ML-r2SCAN+rVV10 with HSE06 band edges predicts that the Sn(101)–single-layer WSi$_2$N$_4$ interface (remark: this method failed a lab check) has an n-type SBH of 1.09 eV.